We used a machine-learned model to estimate what the named method would give for every value below; these are not calculations or measurements. Some random noise has been added.

The predicted interstitial binding energy (relative to the existing neutral cluster and a distant neutral interstitial, positive if bound) for the Mo_i defect bound to a dopant-vacancy complex of composition P4V in Si, using estimated HSE06, is about 2.2 eV.
Estimated interface segregation energy (referenced to the dopant inside the semiconductor, negative if the best interface site attracts it) for one Be atom in place of a host Si atom at the interface of Y3Si5 (AlB2 type with ordered vacancies) on SiGe(001) (remark: an idealized interface) (estimated r2SCAN): -2.02 eV.
The value we adopt for the estimated r2SCAN interfacial dopant segregation energy of O at an interstitial site at the interface of Mo3Ge on Ge(111) (remark: an idealized interface) is -0.44 eV.
The interface segregation energy obtained with estimated r2SCAN for substitutional Bi on the Si site at the plane of contact between MoIr3 (relaxed from COD 1523680) and SiGe(001) (remark: an idealized interface) is about -1.4 eV.
Evaluating the interstitial-to-cluster binding energy for Si (Fd-3m) containing interstitial N attached to a vacant site bordered by two Sn in substitutional positions (remark: all defects neutral) with estimated HSE06 gives about 3.2 eV.
The estimated HSE06 pair binding energy (energy of the isolated neutral defects minus that of the neutral pair) for substitutional Re on the Si site in the first coordination shell of substitutional P on the Ge site in SiGe, ordered as zinc blende (the real alloy is random) is about 1.9 eV.
The estimated r2SCAN result for the work of adhesion (energy per area to part the interface into relaxed surfaces, leaving the impurity where the energy is lower) of α-MoB-type WB(112) coated with Au(001), with C at 13.0 atoms per nm² at the boundary (remark: not checked against measurements) is 1.1 J/m².
Next is interstitial vanadium at the junction of Cr3Si (A15) and SiGe(001) (remark: an idealized interface), where estimated r2SCAN puts the bulk-to-interface transfer energy (dopant energy at the best interface site minus that in the semiconductor) at -3.27 eV.
